Estimates, from a fitted model

ML-estimated band gap [electronvolts]
In0.26Ga0.74As: 1.08
Gd2CrCoO6: 1.38
GeCd7As4Br6: 1.84
NiPbGd2O6: 2.01
TbReSe3.84S0.16: 0.72
Pr0.02La1.98Mn2Se2O3: 1.44
barium zirconium selenide: 1.08
AuPC2: 1.77